We used a machine-learned model to estimate what the named method would give for every value below; these are not calculations or measurements. Some random noise has been added.

According to surrogate r2SCAN meta-GGA, the work of separation (relaxed, with the impurity staying on whichever surface gives the lower energy) for Pd(001) deposited over 4.4 atoms/nm² of nitrogen on PdCoO2(01-12) (remark: not checked against measurements) equals 1.09 J m-2.
Note on a film of CuAu(101) on YB6(111) with a sheet density of 5.2e14 hydrogen atoms per cm² at the interface (remark: not checked against measurements): relaxed work of separation (cost per unit area of detaching the film, with the impurity on the more favourable face) with surrogate r2SCAN meta-GGA is 1.0 J m-2.
If surrogate r²SCAN+rVV10 is used for Pb(111) in contact with RuB2(110) across an interface containing carbon at 0.40 monolayer coverage (remark: this method has passed no lab check, and failed one on pairs that react), the resulting film-substrate work of separation (including relaxation, with the impurity remaining on the surface where it is more stable) is 1.6 J m-2.
With the surrogate r²SCAN+rVV10 functional, the separation energy per unit area (after relaxation, impurity kept on the side that minimizes the energy) for LiF(110) covered first with an amount of chlorine equivalent to 0.89 ML and then with Nb(110) (remark: this method failed a lab check: a work of adhesion's change between two substrates) works out to 0.4 J m-2.
The surrogate r²SCAN+rVV10 prediction for the work of separation (relaxed separated slabs minus the joined interface, per unit area, with the impurity on its preferred side) of YF3(001) coated with Ag(111), with chlorine at 0.17 monolayer coverage at the boundary (remark: this method failed a lab check: a work of adhesion's change between two substrates) is about 0.6 J m-2.
As for RuAl(110) in contact with Y-terminated YB2(11-21) across an interface containing a sheet density of 1.3e15 hydrogen atoms per cm² (remark: this method has passed no lab check, and failed one on pairs that react), the relaxed work of separation with surrogate r²SCAN+rVV10 comes out at about 2.5 J m-2.
For the impurity-modified work of separation of an overlayer of Ag(111) on B-terminated VB2(0001) with magnesium at an areal density of 1.9 nm^-2 at the buried interface (remark: not checked against measurements), surrogate r2SCAN meta-GGA yields about 1.2 J m-2.
With exchange and correlation described by surrogate r²SCAN+rVV10, the relaxed work of separation (cost per unit area of detaching the film, with the impurity on the more favourable face) for an overlayer of Ir(111) on SrF2(110) with 5.3 atoms of carbon per square nanometre at the buried interface (remark: this method failed a lab check: a work of adhesion's change between two substrates) is about 0.24 J m-2.
Surrogate r2SCAN meta-GGA predicts the work of separation after relaxation for W-terminated W2B(001) covered first with magnesium at 1/3 monolayer coverage and then with Pd(001) (remark: not checked against measurements) to be 4.3 J m-2.
Note on La(111) bonded to W-terminated WC(0001) with oxygen at 1/4 monolayer coverage in between (remark: this method has passed no lab check, and failed one on pairs that react): interfacial work of separation with surrogate r²SCAN+rVV10 is 2.4 J m-2.
The surrogate r²SCAN+rVV10 functional places the interfacial work of separation (both surfaces relaxed, impurity retained by the one that binds it more strongly) for ScPO4(100) covered first with fluorine at a dose of 3.9e14 cm^-2 and then with Co(0001) (remark: this method failed a lab check: a work of adhesion's change between two substrates) at 0.6 J m-2.
Turning to the interface between Co(0001) and Mo2C(101) containing 13.0 atoms of nitrogen per square nanometre (remark: not checked against measurements), the surrogate r2SCAN meta-GGA relaxed interfacial work of separation amounts to 2.9 J m-2.
Surrogate r²SCAN+rVV10 predicts the work of separation for Sb(0001) in contact with Pd2Si(11-21) across an interface containing 0.57 ML of oxygen (remark: this method has passed no lab check, and failed one on pairs that react) to be about 0.72 J m-2.
The entry for the Mo(110)/tetragonal zirconia-type ZrO2(001) interface with 1.1e15 atoms/cm² of magnesium (remark: not checked against measurements) records the surrogate r2SCAN meta-GGA relaxed adhesion energy (work per area to split the interface, minimized over which surface keeps the impurity) as about 1.1 J m-2.
The surrogate r²SCAN+rVV10 interfacial work of separation for an interface holding boron at a coverage of 3/4 ML between Ir(111) and Ru-terminated RuSi(111) (remark: this method has passed no lab check, and failed one on pairs that react) is 4.5 J m-2.
Surrogate r²SCAN+rVV10 | the Sb(0001)/CoSi2(110) junction incorporating 10.0 atoms of magnesium per square nanometre (remark: this method has passed no lab check, and failed one on pairs that react) | relaxed separation work | 1.6 J m-2
With the surrogate r²SCAN+rVV10 functional, the relaxed separation work for the Au(001)/IrO2(110) junction incorporating 5.0e14 atoms/cm² of fluorine (remark: this method has passed no lab check, and failed one on pairs that react) works out to 1.51 J m-2.
The surrogate r²SCAN+rVV10 functional places the interfacial work of separation for a film of RuAl(110) on Re-terminated ReB2(0001) with 11.8 chromium atoms per square nanometre at the interface (remark: this method has passed no lab check, and failed one on pairs that react) at 4.6 J m-2.
